Estimates, from a fitted model

Columns: ML-estimated formation enthalpy per atom [eV per atom]; ML-estimated Debye θ [kelvins]; ML-estimated isotropic shear modulus [GPa]; ML-estimated highest phonon frequency [THz]; ML-estimated bulk modulus [gigapascals]
Mo2Pd (Fd-3m, #227): -0.01 374 88 8.67 250
TmRhO3: -2.52 419 85 19.5 200
AuS: -0.04 143 14.0 10.4 35
Fe2.771Mn0.1868Ni0.0162O4: -1.71 537 63 19.6 190
RuPt3: 0.04 312 109 5.73 280
CsAuBr4: -0.88 97.2 4.68 7.67 11
VCl5: -1.08 169 5.7 15.5 10
Sc6Si7I16: -1.00 166 10.6 13.3 19
Sm3I2BrO3: -3.09 209 24.0 15.0 38
Bi3Ga5O12: -1.83 378 54 25.0 100
TaNi5: -0.25 402 98 8.65 220
Sn3S5: -0.53 232 19.2 9.87 32
SrSiAgAsF12: -2.82 254 12.7 25.1 32
Ag3AlF6: -2.23 249 18.6 18.4 67
SrSe2O7: -1.42 276 17.8 28.6 36
BiS0.9Se0.1I: -0.40 136 12.3 8.59 24
La5S3: -1.76 219 29.8 7.09 63
Dy3SnZnSb5: -0.78 232 33.4 5.24 68
NaNdAgAs5: -0.56 245 27.3 7.46 53
Cu8SnS6 (F-43m, #216): -0.32 269 26.1 10.7 74
Br3FeH12O6: -0.99 262 9.4 94.7 20
RbCoO2: -1.47 308 27.3 20.9 62
Cs6Hg3BiSeCl13: -1.53 125 6.9 9.09 16
GeSO4 (I41/amd, #141): -1.53 309 18.2 33.1 23